# A fitted model's guesses for known or invented materials

Crystal	Symmetry	Theory	Vibrational Helmholtz free energy at 600 K [meV/atom]
LaSi2	R-3m	ML-DFT-r2SCAN	-129
CsMgBO3	P2_13, cubic	ML-DFT-r2SCAN	-42
Na2TeO4	C2/m	ML-DFT-r2SCAN	-53
Te5Pd3Rh3	P-31m, trigonal	ML-r2SCAN+rVV10	-198
C15H13ClO5	P-1, triclinic	ML-DFT-r2SCAN	137
Ag2GdF5	Immm, orthorhombic	ML-r2SCAN+U	-151
Mg2TiSiN4	Pmn2_1, orthorhombic	ML-DFT-r2SCAN	12
PbMnIrO6	P-31c, trigonal	ML-r2SCAN+rVV10	-55
K2Mg3Cu8Sn3Se12S2	Cm	ML-DFT-r2SCAN	-190
BaNdGaO4	P2_1/c, monoclinic	ML-DFT-r2SCAN	-90
V2O4F	Cc	ML-r2SCAN+U	-42
Ag2PdF6	Fm-3m	ML-DFT-r2SCAN	-136